{"compound": "Bi₂BaGeS₆", "space_group": "P1", "method": "ML-r2SCAN", "largest energy harvesting figure of merit e31,f²/ε [GPa]": 7.03}
{"compound": "ZnMgTe₂", "space_group": "R3m", "method": "ML-r2SCAN+rVV10 and r2SCAN", "largest energy harvesting figure of merit e31,f²/ε [GPa]": 0.06}
{"compound": "ZnMgSe₂", "space_group": "P3m1", "method": "ML-r2SCAN+rVV10 and r2SCAN", "largest energy harvesting figure of merit e31,f²/ε [GPa]": 1.20}
{"compound": "MnMg₂Se₃", "space_group": "R32", "method": "ML-r2SCAN and PBEsol+U", "largest energy harvesting figure of merit e31,f²/ε [GPa]": 0.56}
{"compound": "Cd4Te3S", "space_group": "Pmm2", "method": "ML-r2SCAN+rVV10 and r2SCAN", "largest energy harvesting figure of merit e31,f²/ε [GPa]": 0.20}
{"compound": "Mn₄AsF₁₃", "space_group": "I4̄c2", "method": "ML-r2SCAN+U and HSE06", "largest energy harvesting figure of merit e31,f²/ε [GPa]": 1.62}
{"compound": "Na2CoGe4TeS9", "space_group": "P213", "method": "ML-r2SCAN and HSE06", "largest energy harvesting figure of merit e31,f²/ε [GPa]": 0.34}
{"compound": "Ge₄SiO₆", "space_group": "Cc", "method": "ML-r2SCAN+rVV10 and r2SCAN", "largest energy harvesting figure of merit e31,f²/ε [GPa]": 2.87}
{"compound": "WTaFeO₆", "space_group": "P4₂nm", "method": "ML-r2SCAN+U and HSE06", "largest energy harvesting figure of merit e31,f²/ε [GPa]": 0.92}
{"compound": "YSbSe₃", "space_group": "R3m", "method": "ML-r2SCAN+rVV10 and r2SCAN", "largest energy harvesting figure of merit e31,f²/ε [GPa]": 3.23}
{"compound": "AlCd₂LiS₄", "space_group": "I4̄2m", "method": "ML-r2SCAN", "largest energy harvesting figure of merit e31,f²/ε [GPa]": 1.53}
{"compound": "NH₄CuPO₄", "space_group": "Pna2₁", "method": "ML-r2SCAN", "largest energy harvesting figure of merit e31,f²/ε [GPa]": 0.98}
{"compound": "CdRb₄P₅O₁₅Cl", "space_group": "P4", "method": "ML-r2SCAN", "largest energy harvesting figure of merit e31,f²/ε [GPa]": 0.73}
{"compound": "InMnBi₂O₆", "space_group": "P1", "method": "ML-r2SCAN+U and HSE06", "largest energy harvesting figure of merit e31,f²/ε [GPa]": 19.81}
{"compound": "Cu2Ga2TeSe3", "space_group": "C2", "method": "ML-r2SCAN", "largest energy harvesting figure of merit e31,f²/ε [GPa]": 0.00}
{"compound": "Sr2BiVSe6", "space_group": "Cmc21", "method": "ML-r2SCAN", "largest energy harvesting figure of merit e31,f²/ε [GPa]": 0.52}